Neural-network predictions for real and hypothetical materials.

| Compound | Space group | Method | Density [g/cc] |
|---|---|---|---|
| BaSr3Ge4Te12 | Ima2 | ML-r²SCANh | 5.03 |
| yttrium platinum phosphide Y2Pt12P7 | P-6 | ML-r²SCAN+rVV10 | 13.5 |
| cadmium platinum antimonide Cd11PtSb9 | Iba2 | ML-r²SCAN+rVV10 | 7.14 |
| MgFeF5 | Pbcn | ML-r²SCAN+U | 3.39 |
| intermetallic La3Ir2Zn3 | Cmcm | ML-r²SCAN+rVV10 | 9.1 |
| MnSeS | Pnma | ML-r²SCAN+rVV10 | 4.70 |
| rubidium thulium telluride RbTmTe2 | R-3m | ML-r²SCAN+rVV10 | 5.91 |
| intermetallic LaTi2Sn | Fm-3m | ML-r2SCAN | 6.17 |
| lithium oxide Li2O2 | P-62m | ML-r2SCAN | 2.37 |
| Ba5NbBiSbP2 | Pnma | ML-r2SCAN | 5.16 |
| La7Sc6CuNi2Rh6 | Immm | ML-r2SCAN | 6.93 |
| thallium scandium zirconium sulfide Tl2Sc2ZrS6 | C2/m | ML-r²SCAN+rVV10 | 4.78 |
| hafnium lead nitride Hf2Pb2N | P-3m1 | ML-r2SCAN | 12.3 |
| PoSnO4 | Cmmm | ML-HSE06 | 7.99 |
| Pb15W16PoO48 | P1 | ML-r2SCAN | 10.2 |
| Ba6Ti3Ni3Te3P2 | P-6m2 | ML-r2SCAN | 5.40 |